Learned estimates of DFT results for possibly hypothetical materials (not first-principles results).

With ML-r2SCAN+rVV10 with HSE06 band edges, we obtain for P-4m2 AlInP2(100) [zincblende (110)] on Cc Ga2S3(010) a band offset VBM(AlInP2) − VBM(Ga2S3) of 0.75 eV.